Estimates, from a fitted model

# ML-estimated band gap E_g [eV]; ML-estimated highest optical phonon frequency [meV]
Yb0.12Lu1.88Si2O7 = 6.6, 135
Ba2CoAg2(SO)2 = 1.7, 59.4
RbInTe3S8 = 1.9, 49.2
LiYBiBO5 = 3.5, 143
Ba0.1Sr2.9Zr2O7 = 5.1, 91.5
TeGe0.3Bi0.7 = 0.17, 17.7
TeBr2 = 1.9, 27.4
Ag2O8S2Zn = 4.3, 150
Sr2PbWO6 = 3.0, 101
Sr3MnN2.94Ge0.06H0.22 = 0.69, 129
Cs2Hg2.4Mg0.6I8 = 2.5, 30.7
Ge0.71Eu0.29S = 1.6, 39.5
RbCu2Br3 = 3.7, 24.3
Ga1.1Cu0.4Se2.6 = 1.5, 33.5
CdGa1.8Al0.2O4 = 3.7, 88.8
Y0.8Br0.2F3 = 6.5, 70.7
BaYZn3CrO7 (P63mc, hexagonal) = 3.0, 88.2
Tl0.7K2.3NaSn3Se8 = 1.9, 33.4
FeCl0.04Br0.96 = 2.5, 34.6
Sr2GdHoS5 = 2.7, 41.6
Cs8TlTe3Cl23 = 2.7, 37.2
Pb0.36Ca0.04Mg0.3Sr0.3MoO4 = 3.5, 115
Na3SiAs2 = 1.5, 55.1
Cu2.09Zn1.04Hg0.02Ge0.95Se4 = 1.3, 33.3
Tl3Co2As3Pb3S11 = 1.6, 49.8
In0.96Ga0.04Se = 1.3, 29.4
CuNb0.3Al0.7S2 = 2.0, 61.5
P63mc Mg2TaN3 = 2.5, 95.6
Ca0.83Sn0.17O = 3.9, 58.8
Mn2Gd2O7 = 2.0, 84.8
Cu2.05Fe0.98Sn0.693Ge0.297Se4 = 1.1, 32.1
Bi5ClO7 = 2.9, 76.4